{"compound": "AuLa₃O₆", "space_group": "P1̄", "method": "ML-r2SCAN shifted to the HSE06 gap", "predicted E_onset − Eg [eV]": 0.285}
{"compound": "BaCd₂Hg₂Se₅", "space_group": "I4̄m2", "method": "ML-r2SCAN+rVV10 shifted to the HSE06 gap", "predicted E_onset − Eg [eV]": 0.085}